Values estimated by a neural network (not first-principles results).

* In0.125Ga0.875As/In0.375Al0.5625Ga0.0625As0.125P0.875 interface on a (001) GaAs substrate: ML-HSE06 + SOC (remark: this method failed a lab check) CBO (In0.375Al0.5625Ga0.0625As0.125P0.875 relative to In0.125Ga0.875As) 0.3 eV
* a-Al2O3–crystalline Ru3CrN4 interface: ML-DFT (r2SCAN) (remark: a learned potential made the glass; this method failed a lab check) effective metal work function 4.3 eV
* rhombohedral HfGa8C7 in R-3m: ML-DFT (r2SCAN) bulk modulus 166 GPa
* orthorhombic ordered Sr0.4Ca0.6O in Cmmm, V(Sr) migration, ion charge: 2, path: the easiest: ML-r2SCAN on a learned potential's paths diffusion energy barrier 1.6 eV
* monoclinic Li2Mn9I2Br4F14 in P2_1/c: ML-r2SCAN+U (remark: without LO-TO splitting) highest-frequency Γ mode without LO–TO splitting 470 cm^-1
* ZrTiSi in P4/nmm: ML-DFT (r2SCAN) (remark: without LO-TO splitting) highest-frequency Γ mode without LO–TO splitting 383 cm^-1
* a-SiO2–WZr interface: ML-DFT (r2SCAN) (remark: a learned potential made the glass) work of separation W_sep without relaxation 2.7 J/m²
* tetragonal Ti3Si15Mo8AuS7 in P4mm: ML-DFT (r2SCAN) (remark: without LO-TO splitting) highest-frequency Γ mode without LO–TO splitting 466 cm^-1
* K3VO3S in P21/m, F on S's site: ML-hybrid DFT (HSE06) (remark: further charges may be stable) trap level Et − Ev (+/0) 2.9 eV
* trigonal PbB12H12 in P31c: ML-DFT (r2SCAN) conduction-band effective mass 1.4 m_0
* cubic YFe3C in Pm-3m: ML-DFT (r2SCAN) electron-phonon resistivity at 300 K 37 μΩ·cm
* tetragonal Hf3Sn in I4/mmm: ML-DFT (r2SCAN) shear elastic modulus 54 GPa
* tetragonal Pb2CdO4 in I4_1/amd: ML-DFT (r2SCAN) hole effective mass mh* 2.1 m_0
* Y4Hf5W2C8 in C2/m: ML-DFT (r2SCAN) bulk modulus 154 GPa
* LaCuZnAl2 in Imm2, (110) surface: ML-DFT (r2SCAN) surface formation energy 1.3 J/m²
* IrW2Pt2 in I4/mmm, W and Pt on each other's sites, charge: 0: ML-DFT (r2SCAN) antisite pair formation energy (nearby sites) 1.4 eV
* titanium disulfide–hafnium diselenide monolayer interface: ML-r2SCAN+rVV10 with HSE06 band edges (remark: this method failed a lab check) barrier height ΦBn 1.0 eV
* Ba2ZnSnS5 in Cmc21, interstitial Zn: ML-r2SCAN+rVV10 with HSE06 band edges (remark: further charges may be stable) trap level Et − Ev (+/0) 1.4 eV
* PtGeSe (010) (Pca2_1)/HfGeTe4 (010) (Cmc2_1) stack: ML-r2SCAN+rVV10 with HSE06 band edges VBO (PtGeSe relative to HfGeTe4) -0.6 eV
* tetragonal Ru2Au5Cu in I4/mmm: ML-hybrid DFT (HSE06) estimated band-gap energy 0.0 eV
* orthorhombic Y3ZnC3 in Pmma: ML-r2SCAN+D4 formation enthalpy -0.4 eV/atom
* cubic zirconium in Im-3m, dilute Mn dopant: ML-DFT (r2SCAN) enthalpy of solution from the pure element 0.2 eV
* monoclinic Mg3ZrZn2InPd in C2/m: ML-DFT (r2SCAN) shear elastic modulus 40 GPa
* double-layer La2I5: ML-r2SCAN+rVV10 (remark: this method failed a lab check) separation energy per unit area 0.22 J/m²
* tungsten (110)/scheelite-structured lead tungstate (001) stack: ML-r2SCAN+rVV10 with HSE06 band edges barrier height ΦBn 1.5 eV
* cobalt aluminide (110)/ThH2-structured diplatinum silicide (112) stack: ML-r2SCAN+rVV10 (remark: this method failed a lab check) interface separation energy 3.5 J/m²
* tetragonal KLiCo2Ga5 in I4/mcm, neutral Co vacancy (V(Co)), in the cobalt-rich limit: ML-DFT (r2SCAN) formation energy 0.5 eV
* Ti3Ir2Ga in P4/mmm, (001) surface: ML-DFT (r2SCAN) surface formation energy 1.9 J/m²
* amorphous silicon-arsenic-tellurium (10 at.% Si, 23 at.% As and 67 at.% Te): ML-DFT (r2SCAN) (remark: a learned potential made the glass) zero-frequency dielectric constant 22
* Ni4CoTe8 in P-3m1, Co and Ni on each other's sites, charge: 0: ML-DFT (r2SCAN) antisite pair formation energy (nearby sites) 0.2 eV
* amorphous Ni68Si27Al5 oxide: ML-DFT (r2SCAN) (remark: a learned potential made the glass) zero-frequency dielectric constant 9
* rhombohedral LiCaF6 in R-3: ML-r2SCAN and HSE06 static k value 9